Hf2CrNi3Ge2O12 (R-3m, no. 166)
functional: ML-r²SCAN+U
remark: without LO-TO splitting
highest zone-center phonon frequency: 789 cm⁻¹

Ba3Fe3VGe2O14 (P321, no. 150)
functional: ML-r²SCAN+U
remark: without LO-TO splitting
highest zone-center phonon frequency: 860 cm⁻¹

Cs6US6 (R-3, no. 148)
functional: ML-r²SCAN+rVV10
remark: without LO-TO splitting
highest zone-center phonon frequency: 324 cm⁻¹

Mg3MoO6 (R-3, no. 148)
functional: ML-r²SCANh
remark: without LO-TO splitting
highest zone-center phonon frequency: 846 cm⁻¹

FeMnSnO4 (P4122)
functional: ML-r²SCAN+U
remark: without LO-TO splitting
highest zone-center phonon frequency: 649 cm⁻¹

BaZnSnSe4 (I-4, no. 82)
functional: ML-r²SCAN+rVV10
remark: without LO-TO splitting
highest zone-center phonon frequency: 247 cm⁻¹

Ba3V2NiO9 (P63/mmc, no. 194)
functional: ML-r²SCAN+U
remark: without LO-TO splitting
highest zone-center phonon frequency: 842 cm⁻¹

MgGe2(BO3)2 (R-3)
functional: ML-r²SCAN+U
remark: without LO-TO splitting
highest zone-center phonon frequency: 1286 cm⁻¹

Sb17W3O34 (P1, no. 1)
functional: ML-r²SCAN+U
remark: without LO-TO splitting
highest zone-center phonon frequency: 910 cm⁻¹

KBiO3 (R-3)
functional: ML-r²SCANh
remark: without LO-TO splitting
highest zone-center phonon frequency: 581 cm⁻¹

SnNbWO5N (P3, no. 143)
functional: ML-r²SCANh
remark: without LO-TO splitting
highest zone-center phonon frequency: 1018 cm⁻¹

B2TeSe4 (I4/m, no. 87)
functional: ML-r²SCAN+rVV10
remark: without LO-TO splitting
highest zone-center phonon frequency: 683 cm⁻¹

Cs3TlSb2 (Ibam, no. 72)
functional: ML-HSEsol
remark: without LO-TO splitting
highest zone-center phonon frequency: 149 cm⁻¹

CsWF7 (Pa-3, no. 205)
functional: ML-r2SCAN
remark: without LO-TO splitting
highest zone-center phonon frequency: 718 cm⁻¹

Mg11Mo12O48 (P-1, no. 2)
functional: ML-r²SCAN+U
remark: without LO-TO splitting
highest zone-center phonon frequency: 1022 cm⁻¹

MgY2HfO6 (R3, no. 146)
functional: ML-r2SCAN
remark: without LO-TO splitting
highest zone-center phonon frequency: 665 cm⁻¹

Si(AsO4)F (C2/m, no. 12)
functional: ML-r2SCAN
remark: without LO-TO splitting
highest zone-center phonon frequency: 1076 cm⁻¹

Be4Sn6Hg2As9P3 (C2/c, no. 15)
functional: ML-r2SCAN
remark: without LO-TO splitting
highest zone-center phonon frequency: 558 cm⁻¹

Ca(BF4)2 (R3)
functional: ML-r2SCAN
remark: without LO-TO splitting
highest zone-center phonon frequency: 1142 cm⁻¹

Na2GeOSe2 (Cmc21, no. 36)
functional: ML-PBEsol+U
remark: without LO-TO splitting
highest zone-center phonon frequency: 726 cm⁻¹

SiN3 (P63mc, no. 186)
functional: ML-r2SCAN
remark: without LO-TO splitting
highest zone-center phonon frequency: 1904 cm⁻¹

SrMnGe (P4/nmm, no. 129)
functional: ML-r2SCAN
remark: without LO-TO splitting
highest zone-center phonon frequency: 210 cm⁻¹

La3Sb5O12 (I-43m, no. 217)
functional: ML-r2SCAN
remark: without LO-TO splitting
highest zone-center phonon frequency: 682 cm⁻¹

Ag3PSe3 (Cm)
functional: ML-r²SCAN+rVV10
remark: without LO-TO splitting
highest zone-center phonon frequency: 424 cm⁻¹

BaRa2CaSb2O (I4mm)
functional: ML-r²SCAN+rVV10
remark: without LO-TO splitting
highest zone-center phonon frequency: 264 cm⁻¹

Ce2P2SeO10 (P-1, no. 2)
functional: ML-r²SCAN+U
remark: without LO-TO splitting
highest zone-center phonon frequency: 1116 cm⁻¹

SrSc3CrW2O13 (Cmc21, no. 36)
functional: ML-HSE06
remark: without LO-TO splitting
highest zone-center phonon frequency: 906 cm⁻¹

Rb2BeCr4O14·2H2O (P-1, no. 2)
functional: ML-r2SCAN
remark: without LO-TO splitting
highest zone-center phonon frequency: 3581 cm⁻¹

Fr2ThBr6 (Fm-3m, no. 225)
functional: ML-r²SCAN+rVV10
remark: without LO-TO splitting
highest zone-center phonon frequency: 187 cm⁻¹

CrFeRe2Pb2O12 (P-1, no. 2)
functional: ML-PBEsol+U
remark: without LO-TO splitting
highest zone-center phonon frequency: 875 cm⁻¹

Al2Ga7Ag2Te11S3 (P21/m, no. 11)
functional: ML-r2SCAN
remark: without LO-TO splitting
highest zone-center phonon frequency: 433 cm⁻¹

Er(SO3)Cl (Pnma, no. 62)
functional: ML-r2SCAN
remark: without LO-TO splitting
highest zone-center phonon frequency: 1122 cm⁻¹